Compound & Symmetry & Theory & Bulk modulus K [GPa] \\
\hline
Cu₂TaO₄ & Ccc2, No. 37 & ML-r²SCAN+rVV10 & 140 \\
Ni₂MnSb & P1, No. 1 & ML-r²SCAN+rVV10 & 139 \\
Ba₂SrZn₆Ag₂Au₄ & P3̄m1, No. 164 & ML-DFT (r2SCAN) & 56 \\
Ag₂C₁₂HF & P6̄m2, No. 187 & ML-DFT (r2SCAN) & 144 \\
CaLaMnTaO₆ & P2₁, No. 4 & ML-r²SCAN+U & 150 \\
Ni₂Sn & I4/mmm, No. 139 & ML-DFT (r2SCAN) & 155 \\
CeCuZnP₂ & P3m1, No. 156 & ML-DFT (r2SCAN) & 89 \\
BiMgTe₂I & R3m, No. 160 & ML-r²SCAN+D4 & 23 \\
Pd3Zn & P42/n & ML-DFT (r2SCAN) & 168 \\
Ba₂Pt₆BAs & R3̄m, No. 166 & ML-DFT (r2SCAN) & 124 \\
RbNa2As & Pmmn & ML-r²SCAN+rVV10 & 17 \\
TmMnCo₃B₂Sb & P6̄2m, No. 189 & ML-DFT (r2SCAN) & 155 \\
Ca₂FeTi₉ & P4/mmm, No. 123 & ML-DFT (r2SCAN) & 68 \\
Sr₅ZnTl₄ & P4/mmm, No. 123 & ML-DFT (r2SCAN) & 29 \\
Al₂MoN₄ & Fd3̄m, No. 227 & ML-DFT (r2SCAN) & 251 \\
PdPt₂Ag₁₂Au₂₁ & P1̄, No. 2 & ML-DFT (r2SCAN) & 140 \\
Al₄Fe₆CoSi₁₂Ni₉ & P4̄3m, No. 215 & ML-DFT (r2SCAN) & 187 \\
Ti2Ga5Si & Cmmm & ML-DFT (r2SCAN) & 118 \\
GaPSe₂S₂ & P1, No. 1 & ML-DFT (r2SCAN) & 26 \\
CuNi₂CrO₆ & P1, No. 1 & ML-r²SCAN+U & 186 \\
Nb12Al3Si3As3C7 & P-6m2 & ML-DFT (r2SCAN) & 192 \\
Ag2Mn(InO3)2 & R-3 & ML-r²SCAN+U+rVV10 & 117 \\
Cs₄AlGa₂Ag₂Cl₁₅ & P4/nmm, No. 129 & ML-DFT (r2SCAN) & 20 \\
Ag2SnSeS2 & Imm2 & ML-r²SCAN+rVV10 & 55 \\
CuIn(AsF₄)₂ & P3̄, No. 147 & ML-DFT (r2SCAN) & 10 \\
Cu₂OsMn & Fm3̄m, No. 225 & ML-DFT (r2SCAN) & 191 \\
Ta3Mo2 & I4/mmm & ML-DFT (r2SCAN) & 231 \\
Cu₂AsSe₄ & P4̄2m, No. 111 & ML-r²SCAN+rVV10 & 50 \\
Ta₂TiZnCo₂SnMo₂ & P6̄m2, No. 187 & ML-DFT (r2SCAN) & 193 \\
Sc₁₂Sn₈Ge₄O₃₃ & Pbam, No. 55 & ML-r²SCAN+U & 82 \\
La2RuMg10 & I4/mmm & ML-DFT (r2SCAN) & 43 \\
Sr₈Ge₂Pd₂Pt₆W₃ & P4̄m2, No. 115 & ML-DFT (r2SCAN) & 69 \\